Estimates, from a fitted model

# ML-estimated band gap energy [eV]
La2CaNa2S5 | 3.44
Ga0.94Al0.06N | 3.45
GdRbTe2 | 2.32
monoclinic Ga2BWO6 (No. 15) | 2.91
Ge0.98Sn0.02S | 1.57
Na2SiGa2Se6 (Cc) | 2.90
ZnLiPSe4 | 2.42
HgMgGeSe4 | 1.91